Surrogate-model predictions

| Crystal | Symmetry | Case | Method | Result |
|---|---|---|---|---|
| zinc-blende InP | F-43m | B on In's site next to Li on In's site | estimated DFT-HSE06 | binding energy (positive if they attract) (B_In(0) + Li_In(-1) → B_In–Li_In(-1)) 0.14 eV |
| WS2 | P63/mmc | Zr migration by the interstitial mechanism, bulk 2H, charge +2 | surrogate DFT-r2SCAN | migration barrier 1.57 eV |